Machine-learning estimates, not calculations

Within estimated r2SCAN+rVV10, a film of nickel antimonide (0001) on lanthanum niobate (110) (remark: this method failed a lab check: work of separation) is found to have a work of separation of 1.27 J m-2.

Fm-3m Co2MnGa(100) on Fm-3m Na2O(110) was studied in estimated r2SCAN+rVV10 (remark: this method failed a lab check: work of separation), where its work of separation equals 1.9 J m-2.

Within estimated r2SCAN+rVV10, a film of Ag2BaSnS4(100) on arsenic telluride (001) is found to have a work of separation of 0.32 J m-2.

Within estimated r2SCAN+rVV10, a film of dinickel silicide (001) on copper(110) is found to have a work of separation of 4.2 J m-2.

Pbcn W2C(101) on I-42d AgGaTe2(101) was studied in estimated r2SCAN+rVV10 (remark: this method failed a lab check: work of separation), where its work of separation equals 2.44 J m-2.

Within estimated r2SCAN+rVV10, a film of SrMg2Sb2(0001) on zinc selenide (110) is found to have a work of separation of 0.65 J m-2.

Within estimated r2SCAN+rVV10, a film of La4O4Se3(100) on bismuth diselenide (10-1) is found to have a work of separation of 0.77 J m-2.

a film of lithium(111) on scandium trialuminide (111) was studied in estimated r2SCAN+rVV10, where its work of separation equals 1.53 J m-2.

Y(0001) on Y-ended YB2(11−21) (aluminium diboride structure) was studied in estimated r2SCAN+rVV10 (remark: this method has passed no lab check, and failed one on pairs that react), where its work of separation equals 1.9 J m-2.

a film of Ta5B6(010) on hafnium diboride (0001) was studied in estimated r2SCAN+rVV10, where its work of separation equals 6.29 J m-2.

a film of yttrium oxyfluoride (01-12) on lutetium pyrosilicate (110) was studied in estimated r2SCAN+rVV10, where its work of separation equals 1.55 J m-2.

gallium(010)/molybdenum trioxide (100) was studied in estimated r2SCAN+rVV10 (remark: this method failed a lab check: a work of adhesion's change between two substrates), where its work of separation equals 0.99 J m-2.